Output of a DFT surrogate (not first-principles results):

ML-r2SCAN meta-GGA gives SnMnCuS4 (Imma) a Debye temperature of 328 K. ML-r²SCAN+rVV10 predicts that C8H8O4Ca (Aea2) has a Debye temperature of 410 K. ML-r2SCAN meta-GGA predicts that Pd2YLaAs2 (P-3m1) has a Debye temperature of 284 K. ML-r2SCAN meta-GGA predicts that ZrPdCuIn (P63mc) has a Debye temperature of 305 K.